Surrogate-model predictions

When Bi atom at an interstitial site with charge +1 in HfO2 (polar orthorhombic) is calculated with ML-estimated r2SCAN, the migration enthalpy is 1.51 eV. When a N atom at an interstitial site beside a Zn_C substitution in 4H-SiC is calculated with surrogate HSE06, the binding energy (positive if they attract) (Zn_C(+1) + N_i(+1) → Zn_C–N_i(+2)) is 1.53 eV.